ML estimates for materials that may not exist (not calculations)

* Sr2Hf3In4Ge3O20 (space group P1), neutral V_O center, O-rich limit: ML-r²SCAN E_f 3.46 eV
* V-Ir compound V7Ir (space group I4/mmm), paired Ir-on-V and V-on-Ir antisites, charge: 0: ML-r²SCAN E_f (close antisite pair) 0.48 eV
* Hf-Rh-Y compound Hf2Rh2Y (space group P4/mbm): ML-r²SCAN intraband plasma frequency 3.13 eV
* Ti-Cr-Nb compound Ti2CrNb (space group F-43m), (210) facet: ML-r²SCAN WF 3.76 eV
* LaV in contact with a-HfO2: ML-r²SCAN (remark: a learned potential made the glass; this method failed a lab check) eWF 3.30 eV
* hexagonal MgTe(10-10)/hexagonal MoSe2(0001): ML-r2SCAN+rVV10 (remark: this method failed a lab check) work of separation 0.22 J/m²
* NaCeTiO4 (space group P4/nmm): ML-r²SCAN CBM effective mass 1.11 m_e
* Nb-Tc compound Nb3Tc2 (space group I4/mmm): ML-GGA-PBEsol bulk modulus B 246 GPa